Estimates, from a fitted model

For each compound: ML-estimated coefficient of linear thermal expansion [10⁻⁶/K]; ML-estimated enthalpy of formation ΔH_f [eV/atom]; ML-estimated Debye temperature [kelvin]; ML-estimated Young's modulus [GPa]
Co3Pt 12.5 -0.11 360 223
Cu0.976Sn0.024 16.5 -0.01 340 132
FeSi2HO6 [P-1] 8.2 -2.4 540 113
TiAs2 (titanium diarsenide) 11.6 -0.71 440 191
Zr0.9Sc0.1O1.9434 8.3 -3.8 570 225
TmP (thulium monophosphide) 9.8 -1.7 350 156
CrSbO3 [Pna21] 8.6 -1.9 450 168
Yb3PbS [Pm-3m] 16.9 -1.3 190 78
Gd4Ge3O12 6.8 -3.0 380 131
AlAu2 17.8 -0.34 210 105
MnCoO2 11.0 -1.7 470 148
NaAg 40.3 0.01 170 23.2
BaH2Si2O4 16.4 -2.4 360 58
Ti2AlC0.1N0.9 8.7 -1.2 730 284
Mg3Nb6Ga2O21 6.6 -2.8 530 191
CaCu3Ti3.78Fe0.22O12 9.4 -2.6 630 262
As4O3 26.5 -0.9 210 29.5
ZnO0.85Ta0.15 13.0 -1.6 350 119
SmNiP4 9.7 -0.8 440 164
Co4SiC4 [P63mc] 8.8 0.04 590 256
MnSi2 (manganese disilicide) 11.0 -0.28 730 291
Sr2Tb2O5 10.6 -3.5 380 149
Mg3Si9B36C 5.1 -0.14 1000 288
CsNa5Te3 31.8 -1.1 180 23.8
Hf0.1Ta0.9C0.94 7.0 -0.77 590 508
Zn3Al2Ge6O18 2.5 -2.2 500 143
H6PdRu 20.2 0.05 340 71
NCl [P42/nmc] 40.0 0.15 140 8.9
BaTiBr6 25.3 -1.8 150 25.0
Co2Si-type dinickel germanide 14.7 -0.31 340 137
Al4GeC4 7.4 -0.15 720 254
YBi3Cu4O10 11.3 -1.4 330 113